Estimates for ideal, clean interfaces

## antifluorite Rh2P(110)/hexagonal Re(10-11)
ML-predicted r²SCAN+rVV10 results
work of separation: 4.6 J/m²

## tetragonal YSi2(101)/tetragonal WB(001)
ML-predicted r²SCAN+rVV10 results
work of separation: 2.8 J/m²

## cubic InP(110)/tetragonal Rb2HgO2(001)
ML-predicted r²SCAN+rVV10 results
work of separation: 0.2 J/m²

## orthorhombic Cu3Sn(100)/hexagonal AuSn(10-10)
ML-predicted r²SCAN+rVV10 results
work of separation: 1.4 J/m²

## D03-ordered Fe3Al(111)/cubic BAs(111)B
ML-predicted r²SCAN+rVV10 results
remark: this method failed a lab check: work of separation
work of separation: 3.3 J/m²

## tetragonal Ti4O5(001)/hexagonal Mg(0001)
ML-predicted r²SCAN+rVV10 results
work of separation: 1 J/m²

## cubic RhSi(100)/rhombohedral MgCO3(10-14)
ML-predicted r²SCAN+rVV10 results
remark: this method failed a lab check: work of separation
work of separation: 0.4 J/m²

## hexagonal Hf(0001)/hexagonal MoS2(0001)
ML-predicted r²SCAN+rVV10 results
remark: this method failed a lab check: work of separation
work of separation: 2.9 J/m²

## CuZn(110) on ThO2(110) (fluorite structure)
ML-predicted r²SCAN+rVV10 results
remark: this method failed a lab check: a work of adhesion's change between two substrates
work of separation: 1 J/m²

## tetragonal WSi2(110)/α-V3S(110)
ML-predicted r²SCAN+rVV10 results
work of separation: 3.8 J/m²

## cubic C(100)/hexagonal AlN(10-10)
ML-predicted r²SCAN+rVV10 results
work of separation: 3.1 J/m²

## HfGeO4(001) covered by In(101)
ML-predicted r²SCAN+rVV10 results
remark: this method failed a lab check: a work of adhesion's change between two substrates
work of separation: 0.5 J/m²

## cubic ZnSe(110)/tetragonal CuAlSe2(103)
ML-predicted r²SCAN+rVV10 results
work of separation: 0.4 J/m²

## body-centered cubic V(110)/hexagonal MnBi(10-10)
ML-predicted r²SCAN+rVV10 results
work of separation: 2.7 J/m²

## orthorhombic YGe3(021)/chalcopyrite MgGeAs2(100)
ML-predicted r²SCAN+rVV10 results
remark: this method failed a lab check: work of separation
work of separation: 1.2 J/m²

## orthorhombic ZrGe2(010)/D0a Cu3Al(021)
ML-predicted r²SCAN+rVV10 results
work of separation: 2.6 J/m²

## P4/mmm TiAlN2(001) [rock salt (100)] on P63mc InN(10-10)
ML-predicted r²SCAN+rVV10 results
remark: this method failed a lab check: work of separation
work of separation: 2.5 J/m²

## Pm-3m ZrRu(110) on Pm-3m MgAg(100)
ML-predicted r²SCAN+rVV10 results
work of separation: 2.6 J/m²

## cubic NiAl(110)/orthorhombic HfSi(001)
ML-predicted r²SCAN+rVV10 results
work of separation: 2.7 J/m²

## bct Pa(110)/orthorhombic YGe3(010)
ML-predicted r²SCAN+rVV10 results
work of separation: 3.5 J/m²

## hexagonal Hf(0001)/cubic VH2(110)
ML-predicted r²SCAN+rVV10 results
work of separation: 3.5 J/m²

## hexagonal Ru(10-11)/cubic TbHg(111)
ML-predicted r²SCAN+rVV10 results
work of separation: 3.8 J/m²

## orthorhombic Ni3B(001)/cubic YH2(111)
ML-predicted r²SCAN+rVV10 results
work of separation: 2.7 J/m²

## CsCl-type TbMg(111)/TaN(11-20) (P-62m)
ML-predicted r²SCAN+rVV10 results
work of separation: 2.8 J/m²

## Fm-3m Al(100) on P42/mnm SnO2(101)
ML-predicted r²SCAN+rVV10 results
remark: this method failed a lab check: work of separation
work of separation: 2.7 J/m²

## P-3m1 SrZn2P2(0001) on Fm-3m Rb2O(111)
ML-predicted r²SCAN+rVV10 results
work of separation: 0.4 J/m²

## cubic LaRh2(100)/kesterite-type Cu2ZnGeTe4(001)
ML-predicted r²SCAN+rVV10 results
remark: this method failed a lab check: work of separation
work of separation: 2.4 J/m²

## monoclinic Ta2Se3(10-1)/cubic Nb3Al2C(110)
ML-predicted r²SCAN+rVV10 results
work of separation: 1.6 J/m²

## Im-3m Cs(111) on P63/mmc WSe2(0001)
ML-predicted r²SCAN+rVV10 results
remark: this method failed a lab check: work of separation
work of separation: 0.5 J/m²

## Hf-terminated HfB2(0001) covered by Ce(111)
ML-predicted r²SCAN+rVV10 results
remark: this method has passed no lab check, and failed one on pairs that react
work of separation: 3.1 J/m²

## t-HfO2(100)/orthorhombic Y3GaO6(110)
ML-predicted r²SCAN+rVV10 results
work of separation: 2.1 J/m²

## Zr-terminated SrZrO3(101) covered by Ga(010)
ML-predicted r²SCAN+rVV10 results
remark: this method failed a lab check: a work of adhesion's change between two substrates
work of separation: 0.8 J/m²